Properties predicted by machine learning for real and hypothetical materials (not first-principles results):

## Rh11O18 in P1, (1-11) surface
ML-r2SCAN results
specific surface energy: 1.5 J m⁻²

## (213) SmMgGe surface in I4/mmm, no. 139
ML-PBEsol results
specific surface energy: 1.2 J m⁻²

## Bi16ZrO19(TeO3)7 in P1, (01-2) surface
ML-r2SCAN results
specific surface energy: 0.4 J m⁻²

## Zr4PtGa in P4/mcc, (110) surface
ML-r2SCAN results
specific surface energy: 1.9 J m⁻²

## (100) In2GeS4 surface in I-4, no. 82
ML-r2SCAN+rVV10 results
specific surface energy: 0.3 J m⁻²

## (12-32) SmFeO3 surface in R-3c, no. 167
ML-r2SCAN+U results
specific surface energy: 1.4 J m⁻²

## (100) BeB3N4 surface in P-43m, no. 215
ML-r2SCAN results
specific surface energy: 2.0 J m⁻²

## (302) Zr7CdPb3S25 surface in Cmcm, no. 63
ML-r2SCAN+rVV10 results
specific surface energy: 0.4 J m⁻²